Formula & Symmetry & Theory & Electron effective mass m* [m_0] \\
\hline
RbLaZnS2O & Fdd2 & ML-r2SCAN+rVV10, without spin-orbit coupling, over all directions & 0.56 \\